Surrogate-model predictions

surrogate r2SCAN+rVV10 gives Pmmn Cu3Ge(100) on F-43m InSb(111)A (remark: this method failed a lab check: work of separation) an interfacial work of separation of 1.17 J/m2.
surrogate r2SCAN+rVV10 predicts that the MgPd(110)/TiO$_{2}$(110) [P4$_{2}$/mnm] interface (remark: this method failed a lab check: work of separation) has an interfacial work of separation of 1.4 J/m2.
surrogate r2SCAN+rVV10 predicts that Cr(110) on Ni2Si(101) (Co2Si structure) (remark: this method has passed no lab check, and failed one on pairs that react) has an interfacial work of separation of 4.33 J/m2.
surrogate r2SCAN+rVV10 predicts that the Cu(100)/MgPd(100) interface has an interfacial work of separation of 3.06 J/m2.
surrogate r2SCAN+rVV10 gives a K(110) coating on N-terminated tungsten carbide-structured TaN(10$\bar{1}$2) (remark: this method has passed no lab check, and failed one on pairs that react) an interfacial work of separation of 1.32 J/m2.
surrogate r2SCAN+rVV10 predicts that the Ag$_{3}$Sn(100)/TiRe(111) interface has an interfacial work of separation of 3.24 J/m2.
surrogate r2SCAN+rVV10 gives the TaAs(001)/Pt$_{5}$Se$_{4}$(001) interface an interfacial work of separation of 3.08 J/m2.
surrogate r2SCAN+rVV10 predicts that Pnma SrHfO3(010) on P-43m Cu3TaSe4(100) has an interfacial work of separation of 1.07 J/m2.
surrogate r2SCAN+rVV10 predicts that the TiB(210)/SrGa$_{4}$(103) interface has an interfacial work of separation of 2.38 J/m2.
surrogate r2SCAN+rVV10 predicts that an AgMg(110) coating on Hf-terminated SrHfO$_{3}$(101) (remark: this method failed a lab check: a work of adhesion's change between two substrates) has an interfacial work of separation of 1.13 J/m2.
surrogate r2SCAN+rVV10 gives the WC(10$\bar{1}$0)/AlSb(110) interface (remark: this method failed a lab check: work of separation) an interfacial work of separation of 1.69 J/m2.
surrogate r2SCAN+rVV10 predicts that Im-3m Nb(111) on P63/mmc Pt2Si3(10-10) has an interfacial work of separation of 4.41 J/m2.
surrogate r2SCAN+rVV10 gives the NbGe$_{2}$(0001)/RuAl(111) interface an interfacial work of separation of 4.47 J/m2.
surrogate r2SCAN+rVV10 predicts that a Be(0001) coating on KMgF$_{3}$(110) (remark: this method failed a lab check: a work of adhesion's change between two substrates) has an interfacial work of separation of 0.55 J/m2.
surrogate r2SCAN+rVV10 predicts that the ZnTiO$_{3}$(0001)/SrMg$_{2}$As$_{2}$(0001) interface has an interfacial work of separation of 1.53 J/m2.
surrogate r2SCAN+rVV10 gives the Cr$_{3}$C$_{2}$(001)/TlInS$_{2}$(0001) interface (remark: this method failed a lab check: work of separation) an interfacial work of separation of 0.94 J/m2.
surrogate r2SCAN+rVV10 gives the TiSi$_{2}$(001) [Fddd]/RbH(110) interface (remark: this method failed a lab check: work of separation) an interfacial work of separation of 1.04 J/m2.
surrogate r2SCAN+rVV10 predicts that the MoSi$_{2}$(101)/HfN(100) interface has an interfacial work of separation of 2.47 J/m2.
surrogate r2SCAN+rVV10 predicts that the TaRu(110)/CdTe(110) interface (remark: this method failed a lab check: work of separation) has an interfacial work of separation of 1.79 J/m2.
surrogate r2SCAN+rVV10 predicts that a La(111) coating on LiGaO$_{2}$(100) (remark: this method failed a lab check: a work of adhesion's change between two substrates) has an interfacial work of separation of 2.43 J/m2.
surrogate r2SCAN+rVV10 predicts that Fd-3m SrPd2(111) on P63/mmc InGaO3(0001) (remark: this method failed a lab check: work of separation) has an interfacial work of separation of 1.82 J/m2.
surrogate r2SCAN+rVV10 predicts that the ScNi$_{2}$(110)/Nb$_{5}$Si$_{3}$(110) interface has an interfacial work of separation of 4.49 J/m2.
surrogate r2SCAN+rVV10 gives the In(001)/Ca$_{3}$Ti$_{2}$O$_{7}$(100) interface (remark: this method failed a lab check: work of separation) an interfacial work of separation of 0.69 J/m2.
surrogate r2SCAN+rVV10 predicts that Pm-3m TiRu(110) on I4/mmm NbPd3(112) has an interfacial work of separation of 4.57 J/m2.